Estimates from a network trained on simulations for real and hypothetical materials:

We ran ML-r²SCAN on TaAl₃ in contact with InGaAs₂(110) and found that its interface energy is 1.21 J/m².
When Sn in contact with GaAs(001) is calculated with ML-r²SCAN, the interface energy is 0.44 J/m².
We ran ML-r²SCAN on PtTe2 on CdTe(001) and found that its interface energy is 0.63 J/m².
We ran ML-r²SCAN on Zr₅Te₄ in contact with SiGe(110) and found that its interface energy is 0.59 J/m².
We ran ML-r²SCAN on Ni₃Si in contact with InAlAs₂(001) and found that its interface energy is 1.27 J/m².
When VSn₂ in contact with GaSb(110) is calculated with ML-r²SCAN, the interface energy is 0.76 J/m².
We ran ML-r²SCAN on ZrIr₃ in contact with BP(110) and found that its interface energy is 1.30 J/m².
When FeSn in contact with AlGaAs₂(110) is calculated with ML-r²SCAN, the interface energy is 1.49 J/m².